Surrogate-model predictions

ML-r²SCAN+rVV10 gives cubic ZnS(111)B grown on rhombohedral Ca₂AsI(0001) a work of separation of 0.22 J/m².
ML-r²SCAN+rVV10 predicts that cubic CsPbCl₃(110) grown on tetragonal BaHI(001) has a work of separation of 0.26 J/m².
ML-r²SCAN+rVV10 predicts that orthorhombic Ag₃Sn(001) grown on orthorhombic Pd₂B(010) has a work of separation of 2.57 J/m².
ML-r²SCAN+rVV10 predicts that hexagonal Hf₅Ge₃(0001) grown on cubic Li₃Sb(111) (remark: this method failed a lab check: work of separation) has a work of separation of 1.61 J/m².
ML-r²SCAN+rVV10 predicts that rhombohedral Cs₂O(10-14) grown on rhombohedral RbTmS₂(10-11) has a work of separation of 0.52 J/m².
ML-r²SCAN+rVV10 gives cubic La₂Hf₂O₇(110) grown on cubic GaSb(110) a work of separation of 0.46 J/m².
ML-r²SCAN+rVV10 gives Al(001)/SnO2-terminated BaSnO₃(001) (remark: this method failed a lab check: a work of adhesion's change between two substrates) a work of separation of 1.95 J/m².
ML-r²SCAN+rVV10 predicts that Fddd Sc2Te3(001) on P-1 Te3SeO8(001) has a work of separation of 0.49 J/m².
ML-r²SCAN+rVV10 predicts that cubic CoO(100) grown on orthorhombic Na₃AgO₂(110) has a work of separation of 1.13 J/m².
ML-r²SCAN+rVV10 gives cubic MgAg(110) grown on rhombohedral RbLaSe₂(10-14) (remark: this method failed a lab check: work of separation) a work of separation of 0.74 J/m².
ML-r²SCAN+rVV10 gives fcc Cu(111) grown on hexagonal Pm(0001) a work of separation of 2.81 J/m².
ML-r²SCAN+rVV10 gives R-3m Ti5Al2C3(0001) on P63/mcm Sc5Si3(0001) a work of separation of 3.6 J/m².